Machine-learning estimates for materials that may not exist

Calculations on a film of P63/m silicon nitride (11-20) on F-43m cadmium sulfide (111)B, coincidence cell 3 with ML-r2SCAN+rVV10 with HSE06 band edges yield a band offset VBM(Si3N4) − VBM(CdS) of -0.5 eV.

With ML-r2SCAN+rVV10, we obtain for Fm-3m TiN(100) on P-62m Pd2Ge(10-10) (remark: this method failed a lab check) an interfacial work of separation of 1.8 J/m².

Calculations on Pbam Bi2Al4O9(010) on P63/mmc Dy(10-10) with ML-r2SCAN+rVV10 (remark: this method failed a lab check) yield an interfacial work of separation of 4.2 J/m².

With ML-r²SCAN, we obtain for Y3Cu4Ge4 (Immm) an ωp of 3.2 eV.

Calculations on amorphous SiO2/HfO2 with an oxide layer of 50% Cu and 50% Mo with ML-r²SCAN (remark: a learned potential made the glass; this method failed a lab check; the HfO2 is largely crystalline) yield a Vth change of -0.39 V.

With an ML model of a learned potential, we obtain for Si–Al–La–O–N glass (20 at.% Si, 9.8 at.% Al, 7.9 at.% La, 53.5 at.% O and 8.7 at.% N) a density of 3.5 g cm⁻³.

Calculations on Be3Se2Te (#144) with ML-r2SCAN+rVV10 yield an E_f of -0.7 eV/atom.

With an ML model of a learned potential, we obtain for SiAsSbTe glass (atomic ratio Si:As:Sb:Te = 9:16:9:66) a density of 5.3 g cm⁻³.

With ML-RPBE, we obtain for the (017) facet of Ca8N2Sn (#71) a carbon adsorption energy calculated with the RPBE functional of 2.5 eV.

Calculations on Ba4In2BiAsPN (Pmmn) with ML-r2SCAN+rVV10 yield an estimated band gap of 0.0 eV.

Calculations on a P-6m2 tantalum nitride (10-10) contact to Immm K2PtS2 (001) with ML-r2SCAN+rVV10 with HSE06 band edges (remark: this method failed a lab check) yield a Schottky barrier Φn of 2.0 eV.

Calculations on BaPt2Sn2 (P4/nmm) with ML-r²SCAN yield an ωp of 4.3 eV.

With ML-r²SCAN, we obtain for Mg4S3SeTe4Zn4 (#2) an ε_elec from r2SCAN of 5.5.

With ML-r2SCAN+U and PBEsol+U, we obtain for CsPd3RbSe6U (#2) a high-frequency dielectric constant of 9.

Calculations on lead (111) on titanium dioxide (101) (anatase structure) with ML-r2SCAN+rVV10 with HSE06 band edges yield a Schottky barrier Φn of 0.2 eV.

With ML-r²SCAN, we obtain for the (112) surface of Na9O3(PO4) (P-4m2) (from the bulk band edges) an ionization energy of 2.5 eV.

With ML-r²SCAN, we obtain for V3Rh on GaP(110) an interfacial energy per unit area (γ_int) of 0.7 J/m².

Calculations on the interface of strontium hafnate with LaLuxY1−xO3 (x = 0.75), strained to KTa0.5Sb0.5O3 (001) with an ML model of a dielectric-dependent hybrid + SOC (remark: this method failed a lab check) yield a band offset CBM(LaLu0.75Y0.25O3) − CBM(SrHfO3) of 1.1 eV.

Calculations on YB2 on F-terminated diamond(001) with ML-r²SCAN yield an interfacial energy per unit area (γ_int) of -2.6 J/m².

With ML-r²SCAN, we obtain for palladium silicide on top of SiGe (001) an interfacial energy per unit area (γ_int) of 1.0 J/m².

Calculations on Ge–Te–O glass (24 at.% Ge, 9.3 at.% Te and 66.7 at.% O) with ML-r2SCAN with HSE06's shift (remark: a learned potential made the glass; this method failed a lab check) yield an estimated Tauc band gap of 4.2 eV.

With ML-r²SCAN, we obtain for CaPt4P2 (R-3m) an ωp of 4.5 eV.

Calculations on migration of the strontium vacancy in GaPd2Sr5 (#140) (path: the easiest) with ML-r2SCAN on a learned potential's paths yield a migration barrier Em of 0.4 eV.

With ML-HSE06, we obtain for the point defect Ga_Ti in O2Ti (#14) (remark: further charges may be stable) a (0/-) charge transition level above the VBM of 0.5 eV.